Estimated by a model fitted to DFT

[ML-estimated HSE06] corundum (Al2O3), single Mn atom replacing Al next to a single Ge atom replacing Al: charge-conserving binding energy for Ge_Al(+1) + Mn_Al(0) → Ge_Al–Mn_Al(+1) = 0.13 eV